Crystal	Symmetry	Case	Theory	Remark	Result
amorphous Si0.57La0.24Sc0.19O1.027N0.506	-	-	an ML model of a learned potential	-	density 4.0 g/cm³
film of cubic K2O(111) on orthorhombic AlInN2(100) [wurtzite (11-20)]	-	-	ML-r2SCAN+rVV10 with HSE06 band edges	-	Ev(K2O) - Ev(AlInN2) 0.2 eV
SnS2F12	Pnnm, No. 58	-	ML-HSE06	-	estimated bandgap energy 6.6 eV
C12H8CuN4O2	P-1, No. 2	-	ML-r2SCAN+rVV10	-	modulus of elasticity in shear 7 GPa
Na2LiAsO4	Cmc2_1, No. 36	-	ML-r2SCAN	-	average electron effective mass 0.5 m_e
amorphous (Ta2O5)0.56(Al2O3)0.38(Y2O3)0.06	-	-	ML-r2SCAN	a learned potential made the glass	form. energy -3.0 eV per atom
Mg3BeSi2Ge2N8	C222_1, No. 20	-	ML-r2SCANh	-	heat of formation -1.0 eV per atom
MnF5	Pnma, No. 62	-	ML-PBEsol+U	without LO-TO splitting	highest optical phonon frequency at Γ 788 cm^-1
Nb3O	Pm-3n, No. 223	vacancy-mediated niobium self-diffusion, path: the easiest	ML-r2SCAN on a learned potential's paths	-	migration barrier Em 1.3 eV
amorphous Co54Fe26P20 (at.%)	-	-	ML-r2SCAN	a learned potential made the glass	density 7.8 g/cm³
AgCd2InSe4	Pm, No. 6	-	ML-r2SCAN	without LO-TO splitting	highest optical phonon frequency at Γ 222 cm^-1
amorphous (Al2O3)0.371(HfO2)0.333(Y2O3)0.144(BaO)0.152	-	-	ML-r2SCAN	a learned potential made the glass	low-frequency dielectric constant 13
ScW2Cu	Immm	(103) surface	ML-PBEsol	-	workfunction 3.9 eV
In0.75Ga0.25As/InAs0.1875P0.5Sb0.3125 interface on InP(001)	-	-	ML-HSE06 + spin-orbit coupling	this method failed a lab check	Ev(In0.75Ga0.25As) - Ev(InAs0.1875P0.5Sb0.3125) -0.3 eV
Ca4Mg3Sn2Te9	P-1	temperature: 300	ML-r2SCAN	-	mean κ_lat at 300 K with no phonon–isotope scattering (r2SCAN phonon BTE) 1.1 W m-1 K-1
NdIrSn	P-62m, No. 189	-	ML-r2SCAN	4f levels left out	estimated bandgap energy 0.0 eV